ML-r2SCAN meta-GGA predicts that Sc2NiIrAl4 [Amm2, #38] has an E_form (SOC) of -0.79 eV/atom.

ML-r2SCAN+rVV10 predicts that RbNa2Ag3Sb2 [R-3m, #166] has an E_form (SOC) of -0.35 eV/atom.

ML-r2SCAN+rVV10 predicts that Ba3Pd2Sb4 [C2/m, #12] has an E_form (SOC) of -0.99 eV/atom.

ML-r2SCAN+rVV10 gives V3S2Ti4 [P3m1, #156] an E_form (SOC) of -0.79 eV/atom.